LaScO3 (lanthanum scandium oxide) (Pnma, No. 62), neutral V_O, under oxygen-rich conditions; ML-DFT-r2SCAN; formation enthalpy: 7.00 eV
Ge5 Hf1 Ni1 (P4/mmm, No. 123), neutral V_Ni, under nickel-rich conditions; ML-DFT-r2SCAN; formation enthalpy: 1.06 eV
Al2 K1 Ni2 O12 Sb1 Si2 (C2, No. 5), neutral V_O, under oxygen-rich conditions; ML-r²SCAN+U; formation enthalpy: 3.91 eV
LaGa2Ge2 (P-3m1), neutral La vacancy, La-rich; ML-DFT-r2SCAN; formation enthalpy: 3.23 eV
Ga2 Hf1 S6 Zn1 (P1, No. 1), neutral V_Hf, under hafnium-rich conditions; ML-r²SCAN+rVV10; formation enthalpy: 8.03 eV
Al1 Sc1 Se3 (Cmc2_1, No. 36), neutral V_Se, under selenium-rich conditions; ML-HSE06+D3; formation enthalpy: 3.54 eV
Al1 B2 Co2 (Cmmm, No. 65), neutral V_Al, under aluminum-rich conditions; ML-DFT-r2SCAN; formation enthalpy: 1.78 eV
CaIn5Ag6 (Cmmm), neutral In vacancy, In-rich; ML-DFT-r2SCAN; formation enthalpy: 0.32 eV